tetragonal HfZr4TiSi4 in P4/m, neutral zirconium vacancy (VZr), at the Zr-rich extreme
functional: ML-r²SCAN
formation energy: 4.11 eV

Ca5Mn8O18 in I4/m, neutral O vacancy, O-rich
functional: ML-r²SCAN
formation energy: 3.13 eV

cubic Hf3Cr3N in Fd-3m, neutral nitrogen vacancy (VN), at the N-rich extreme
functional: ML-GGA-PBEsol
formation energy: 4.16 eV

Ba3La6ZnCd2Te15 in P1, neutral La vacancy, La-rich
functional: ML-r²SCAN
formation energy: 6.18 eV

Mg3HgO4 in Cmmm, neutral O vacancy, O-rich
functional: ML-r²SCAN
formation energy: 2.53 eV

CaMg15Si8 in R3m, neutral Ca vacancy, Ca-rich
functional: ML-r²SCAN
formation energy: 2.70 eV

kesterite Ag2ZnGeSe4, neutral zinc vacancy (VZn), at the Zn-rich extreme
functional: ML-r²SCAN
formation energy: 2.61 eV

hexagonal Cr4GeC3 in P63/mmc, neutral carbon vacancy (VC), at the C-rich extreme
functional: ML-r²SCAN
formation energy: 0.27 eV